Estimates, from a fitted model

# ML-estimated band gap energy [eV]; ML-estimated melting point [kelvin]; ML-estimated bulk modulus [GPa]; ML-estimated volume per atom [Å³]
Mg₀.₁Mn₀.₉Ag₂GeSe₄: 1.52 1000 49.1 25
Zn₀.₀₃Mg₀.₉₇SiP₂: 2.26 1600 82 21
SnSbSeO: 0.72 900 44.1 23
Ce2Hf3O14S13Tb12: 1.79 2100 112 17.6
monoclinic NiC₂(ON)₂ (C2/m): 3.47 870 41.1 11.7
Sr₀.₁₈Ca₂.₈₂Sb: 0.92 1500 31.7 34
Rb₀.₀₆Na₀.₉₄In₂SbO₆: 3.48 1800 129 12.6
NdS4Ta (C2/c): 1.44 1600 79 22
CsO₂Ga: 4.92 1600 69 18.3
Nb3TlVCl8.8O2.2: 1.22 900 34.1 22
NaGe₂P₂.₇As₀.₃: 1.72 910 40.8 22
Cd₂SeI₂: 2.48 930 23.3 33
Mg₀.₉Zn₀.₁Al₂S₄: 4.20 1500 76 18.9
monoclinic Mo₂Al₃As₄O₃ (C2/c): 0.67 1500 88 15.7
K₆Mo₁₀O₃₃: 3.58 910 25.2 16.0
Ca2Ge2TeSe4: 1.70 1100 37.3 27